Crystal  Symmetry  Method  Plasma energy ħω_p [eV]
Y4InTeSe2  P2/m  ML-r²SCAN+rVV10  3.31
CaMgAgZn2  Imm2  ML-r2SCAN  6.48
ScIn2Ir  P4mm  ML-r2SCAN  4.59
Y2Ni4BrGe3  P-4m2  ML-r2SCAN  3.95
SnPd14Al  P4/mmm  ML-r2SCAN  4.15
Li2Cu3Ge  P4332  ML-r2SCAN  3.83
Nb3Al4V3CN  Cmmm  ML-r2SCAN  2.54
MnPd3Cu4  R-3m  ML-r2SCAN  5.24
Zr5Pt4Pd  P4/mmm  ML-r2SCAN  5.58
AlRhAs2  P4/mmm  ML-r2SCAN  5.16
PdAuZnAl  P4mm  ML-r2SCAN  8.07
In2AlAsP2  P-3m1  ML-r²SCAN+rVV10  2.45